BaPd3Si5 (Amm2), (100) surface by ML-r2SCAN => work function Φ 3.48 eV
Immm RbO(011) on I4/mcm Ba3SiO5(112) by ML-r2SCAN+rVV10 with HSE06 band edges => valence band offset (RbO relative to Ba₃SiO₅) 0.29 eV
CsCl-type RhBe by ML-r2SCAN => electrical resistivity at 300 K 5.8 μΩ-cm
Au1 Th1 (Cmcm, #63) by ML-r2SCAN => G-modulus 23.6 GPa